GaAs0.125Sb0.875/Cd0.1875Mg0.8125S0.4375Se0.5625 on InP(001) by ML-HSE06+SOC (remark: this method failed a lab check) -> valence band lineup (first layer measured from the second layer) 2.48 eV
amorphous Ag18Sb18Te64 by ML-r²SCAN (remark: a learned potential made the glass) -> ε(0) 39.1
intermetallic HfZrW2(311) surface [Fm-3m, #225] by an ML model of the study of adsorption in HSE06+D4 (starting from r2SCAN's structures) -> ΔE_ads(CO) at the HSE06-D4 level -3.49 eV
P20H12I2N2 [P-1, #2] by ML-r2SCAN+rVV10 -> hole effective mass mp* 3.04 m0
Ag(001) coating on SiO2(0001) (quartz structure) by ML-r2SCAN+rVV10 with HSE06 band edges -> electron barrier height 1.93 eV
1L-HfS2 on a NbSe2 electrode by ML-r2SCAN+rVV10 with HSE06 band edges (remark: this method failed a lab check) -> electron barrier height 0.83 eV
C15H8Br2O3(011) surface [P-1, #2], from the bulk band edges by ML-r2SCAN+rVV10 -> ionization energy 5.78 eV
TiAl3 contact to Si(110), with Zn segregated at the interface by ML-r²SCAN -> interfacial energy σ 1.01 J/m2
calcium copper manganese sulfide (CaCu2MnS4) [I-42m, #121] by ML-r²SCAN -> free-carrier plasma frequency 1.91 eV
BAsO4(100)/ZnO(11-20) heterojunction, fit 3 by ML-r2SCAN+rVV10 with HSE06 band edges -> valence band lineup (film measured from the substrate) -2.75 eV
In0.5Al0.3125Ga0.1875As/Ga0.5In0.5P heterojunction on InP(001) by ML-HSE06+SOC (remark: this method failed a lab check) -> conduction band lineup (second layer measured from the first layer) 0.19 eV
Ag3In on amorphous Al2O3 with 2 O/nm² between them by ML-r²SCAN (remark: a learned potential made the glass) -> unrelaxed work of separation 1.80 J/m2
MnB3Ge [R3m, #160] by ML-r²SCAN -> bulk modulus K 152 GPa
amorphous Zr72La11P17 by ML-r²SCAN (remark: a learned potential made the glass) -> formation energy relative to the pure elements -0.43 eV/atom
amorphous 36.1Al2O3·43.1TiO2·18.1SiO2·2.8Ta2O5 by ML-r²SCAN (remark: a learned potential made the glass) -> estimated bandgap energy with band tails included 3.12 eV
Sn7Ge3 [P21] by ML-r²SCAN -> E_form 0.03 eV/atom
GdTaO4 (gadolinium tantalate) [C2/c, #15], (001) facet, from the bulk band edges by ML-r²SCAN -> ionization energy 7.61 eV
In0.0625Al0.5Ga0.4375As/Ga0.9375In0.0625Sb heterojunction on InAs(110) by ML-HSE06+SOC (remark: this method failed a lab check) -> conduction band lineup (second layer measured from the first layer) 0.52 eV
R-3m Sb(0001) on R-3m B(01-12), fit 2 by ML-r2SCAN+rVV10 with HSE06 band edges (remark: this method failed a lab check) -> electron barrier height 1.31 eV
Ba6Sr4N5F5 [P2_1/c, #14] by ML-GW (G0W0 from HSE06) -> estimated band gap 2.35 eV
In0.3125Ga0.6875As0.75P0.25/In0.1875Al0.8125As on In0.6875Ga0.3125P(001) by ML-HSE06+SOC (remark: this method failed a lab check) -> conduction band lineup (second layer measured from the first layer) 0.49 eV
amorphous Al0.84Sc0.16O1.327N0.115 by ML-r2SCAN with HSE06's shift (remark: a learned potential made the glass; this method failed a lab check) -> estimated Eg (Tauc) 5.34 eV
intermetallic MnFeCo4Ga2 [R-3m, #166] by ML-r²SCAN -> E_form -0.24 eV/atom
CaMgIn11Ir3Rh3 [Cm, #8] by ML-r²SCAN -> estimated band gap 0.00 eV